To the reader: each result here is what a machine-learned model estimates the named functional would give, not a calculation or measurement. Some random noise has been added.

Property: work of separation after relaxation; system: Au(001) on V-terminated aluminium diboride-structured VB2(0001) with 1/3 ML of Mn where the two meet (remark: this method has passed no lab check, and failed one on pairs that react); estimated r2SCAN+rVV10 value: about 3.9 J/m^2.
For the relaxed work of separation (cost per unit area of detaching the film, with the impurity on the more favourable face) of Mg(0001) on rhombohedral MoB2-structured MoB2(10-14) with H at a dose of 2.6e14 cm^-2 where the two meet (remark: this method has passed no lab check, and failed one on pairs that react), estimated r2SCAN+rVV10 yields 2.4 J/m^2.
Using estimated r2SCAN, we find that the separation energy per unit area (after relaxation, impurity kept on the side that minimizes the energy) for Re(0001)/TiO2(101) (rutile type) with 11.0 F atoms per square nanometre between film and substrate (remark: not checked against measurements) is 0.7 J/m^2.
Note that the estimated r2SCAN+rVV10 work of separation (relaxed separated slabs minus the joined interface, per unit area, with the impurity on its preferred side) for the Ag(001)/ZrO2(001) (tetragonal zirconia type) stack with 1.2e15 atoms/cm² of Mn between the layers (remark: this method failed a lab check: a work of adhesion's change between two substrates) is 2.4 J/m^2.
Q: What is the estimated r2SCAN work of separation after relaxation for Cu(111) on B-terminated CuAl2-structured Mo2B(001) with F at 3/4 monolayer coverage where the two meet (remark: not checked against measurements)? A: 0.0 J/m^2.
The entry for the RuAl(110)/CrB-structured NbB(111) junction incorporating O at a dose of 4.9e14 cm^-2 (remark: not checked against measurements) records the estimated r2SCAN work of separation after relaxation as about 2.49 J/m^2.
The estimated r2SCAN result for the relaxed work of separation (cost per unit area of detaching the film, with the impurity on the more favourable face) of SiO2(111) (α-cristobalite type) covered first with 3.8e14 H atoms per square centimetre and then with Cr(110) (remark: not checked against measurements) is 0.7 J/m^2.
In estimated r2SCAN, the work of separation associated with a layer of Cu(001) on a substrate of valentinite-structured Sb2O3(100) with 6.0e14 C atoms per square centimetre sandwiched between them (remark: not checked against measurements) is 0.1 J/m^2.
In this work, the relaxed work of adhesion for the Ir(001)/fluorite-structured CaF2(111) stack with 6.9 atoms of N per square nanometre between the layers (remark: this method failed a lab check: a work of adhesion's change between two substrates) at the estimated r2SCAN+rVV10 level is about 0.5 J/m^2.
With exchange and correlation described by estimated r2SCAN+rVV10, the interfacial work of separation for an overlayer of Fe(110) on β-NaFeO2-structured MgSiN2(100) with O at an areal density of 7.8 nm^-2 at the buried interface (remark: this method failed its lab check) is 1.1 J/m^2.
The entry for Au(111)/MnP-structured NiGe(011) with 8.4 atoms/nm² of S between film and substrate (remark: not checked against measurements) records the estimated r2SCAN work of adhesion (energy per area to part the interface into relaxed surfaces, leaving the impurity where the energy is lower) as 0.4 J/m^2.
This section concerns the interface between Cd(0001) and scheelite-structured BaWO4(001) containing O at 7.9 atoms per nm² (remark: this method failed a lab check: a work of adhesion's change between two substrates), whose work of separation after relaxation in estimated r2SCAN+rVV10 is 1.1 J/m^2.
Going by estimated r2SCAN+rVV10, the relaxed separation work for the interface between Tl(0001) and ζ-Fe2N-structured Mo2C(110) containing S at 1.18 monolayer coverage (remark: this method has passed no lab check, and failed one on pairs that react) should be 1.1 J/m^2.
